Estimates from a network trained on simulations for materials that may not exist (not calculations):

NaTa0.25Nb0.75O3/LaAl0.5In0.5O3, strained to KTaO3 (001) by an ML model of a dielectric-dependent hybrid + spin-orbit coupling (remark: this method failed a lab check) → conduction band offset ΔEc (positive if lower in NaTa0.25Nb0.75O3) 2.86 eV
amorphous Ba19Te81 by ML-r2SCAN+rVV10 (remark: a learned potential made the glass) → density 5.58 g cm⁻³
PbI2 monolayer/Zn (10-10) interface by ML-r2SCAN+rVV10 → Wad (unrelaxed) 0.25 J/m²
BaIr3O6 (Cmcm) by ML-HSE06 → estimated E_gap 0.00 eV
Mg2CdZnSe4 (I-42m), Al on Zn's site by ML-HSE06 (remark: further charges may be stable) → trap level Et − Ev (+1/0) 2.71 eV
AgGeSbSe3 (P21/c), Br on Se's site by ML-r2SCAN with HSE06 band edges (remark: further charges may be stable) → trap level Et − Ev (+1/0) 1.08 eV
CsCu3F7 (Fmmm) by ML-HSE06 → high-frequency relative permittivity 2.41
melt-quenched amorphous YSiOxNy (Y:Si = 66:34, O:N = 68:32) by an ML model of a learned potential → density 4.52 g cm⁻³
melt-quenched amorphous SiAlOxNy (Si:Al = 68:32, O:N = 61:39) by an ML model of a learned potential → density 2.74 g cm⁻³
melt-quenched amorphous Ge21Se16Te63 by ML-r2SCAN with HSE06's shift (remark: a learned potential made the glass; this method failed a lab check) → estimated optical band gap Eg from the Tauc plot 0.73 eV
CaV4O8 (Cm), (11-1) surface by ML-r2SCAN → surface energy γ 0.85 J/m²
CdAlAsSe (R3m), Fe replacing As by ML-DD-RSH-CAM (remark: further charges may be stable) → trap level Et − Ev (0/-1) 1.08 eV
CePb2I2 (C2/m) by ML-HSE06 → estimated E_gap 0.05 eV
SiPo2Te2 (P1) by ML-r2SCAN+rVV10 → average lattice thermal conductivity κL at room temperature without isotope scattering (Boltzmann transport equation, r2SCAN) 0.78 W/mK
V3Pt on 4H-SiC(0001) by ML-r2SCAN with HSE06 band edges (remark: this method failed a lab check) → n-type Schottky barrier 1.06 eV
amorphous Ge27Sb9Se41Te23 by ML-r2SCAN+D3 (remark: a learned potential made the glass) → formation energy E_f -0.09 eV atom⁻¹
BaCuAl (C2/m) by ML-r2SCAN → G-modulus 15.4 GPa
SrV2O2 (11-2) surface (C2/c) by ML-r2SCAN → VBM depth below vacuum 2.68 eV
S8PTe7 (R3m), (0001) surface by an ML model of the study of adsorption in HSE06 (starting from r2SCAN's structures) → adsorption energy E_ads of H at the HSE06 level -0.02 eV
melt-quenched amorphous Zn0.45W0.22Ge0.19In0.14O1.7 by ML-r2SCAN+rVV10 (remark: a learned potential made the glass) → modulus of elasticity in tension 69 GPa
amorphous Sb63Ge19Nb18 oxide by ML-r2SCAN (remark: a learned potential made the glass) → total dielectric constant (electronic + ionic) 15.3
BeSiAs2 (Pna21), at 300 K by ML-r2SCAN+rVV10 → lattice thermal conductivity without isotope scattering 95 W/mK
bilayer TaPSe3 by ML-r2SCAN+rVV10 (remark: this method failed a lab check) → work of separation 0.307 J/m²
Sb2Te3 (0001)/CdP2 (100) by ML-r2SCAN+rVV10 with HSE06 band edges → valence band offset ΔEv (positive if lower in CdP2) 0.15 eV